Rough figures, taken from calculations and perturbed at random.

Evaluating the energy required to form a vacancy for vacancy-mediated indium diffusion on the tantalum sublattice in bcc Ta with approximate r²SCAN gives 3.1 eV.
Result for Sb incorporated on As or P sites at the In$_{0.5}$Al$_{0.5}$As/InP(001) heterojunction interface (2D concentration of 1.43×10¹⁴ atoms per cm²), approximate HSE level, ΔE (substituting for As in bulk In$_{0.5}$Al$_{0.5}$As, relative to the main interface site): 0.03 eV.
The approximate r²SCAN functional places the interfacial segregation energy relative to bulk Si$_{0.5}$Ge$_{0.5}$ for an interfacial Ga_Ge or Ga_Si defect in the Si$_{0.5}$Ge$_{0.5}$/Si(110) heterostructure (2D concentration of 0.6×10¹⁴ atoms per cm²) (remark: the alloy is an ordered stand-in) at about 0.1 eV.
If you need the energy change on segregation from the bulk for a-Ni$_{0.50}$Si$_{0.50}$/Si (contact sample 3, dopant: Ga_Si, plane 3, site 1, NN: 4 Si), approximate HSE06 + spin-orbit coupling gives -0.06 eV.
Q: What is the approximate r²SCAN metastable trap level E$_{t}$ − E$_{v}$ (−1/−2) for substitutional zinc on the yttrium site in cubic Y$_{2}$O$_{3}$ (Ia$\bar{3}$, #206)? A: about 4.55 eV.
Result for a solid solution of technetium in molybdenum at a temperature of 400 K, approximate r²SCAN level, grain-boundary segregation free energy ΔG$_{seg}$: -0.53 eV.
Result for the vacancy–tungsten complex (Va$_\text{Zn}$–W$_\text{In}$) in InGaZnO$_{4}$ (P2/m, #10, alloy with ordered site occupancy) (remark: the host may rearrange around v_Zn(0)), approximate HSE level, complex binding energy (neutral pair from neutral constituents, energy cost of separating the pair): 4.6 eV.
The approximate r²SCAN prediction for the trap level E$_{t}$ − E$_{v}$ (+3/+1) of the vacancy–nitrogen complex (Va$_\text{O}$–N$_\text{O}$) in ordered Hf$_{0.5}$Zr$_{0.5}$O$_{2}$ (Pc, #7, alloy with ordered site occupancy) (remark: a level of N_O–v_O may be missing) is about 1.13 eV.
For the complex binding energy (neutral pair from neutral constituents, energy cost of separating the pair) for the germanium–arsenic complex (Ge$_\text{Ga}$–As$_\text{N}$) in wurtzite GaN, the approximate HSE value is about 0.5 eV.
Approximate r²SCAN puts the interfacial segregation energy relative to bulk Si$_{0.75}$Ge$_{0.25}$ for an interfacial Se_Ge or Se_Si defect in the Si$_{0.75}$Ge$_{0.25}$/Si(001) heterostructure (2D concentration of 0.84×10¹⁴ atoms per cm²) (remark: the alloy is an ordered stand-in) at about -0.05 eV.
